{"compound": "amorphous Ga22Te69Se9 (at.%)", "method": "ML-r2SCAN+rVV10", "remark": "a learned potential made the glass", "density [g/cm³]": 5.41}
{"compound": "amorphous ZrO2–La2O3 (97.4 mol% ZrO2, 2.6 mol% La2O3)", "method": "ML-r2SCAN+rVV10", "remark": "a learned potential made the glass", "density [g/cm³]": 5.57}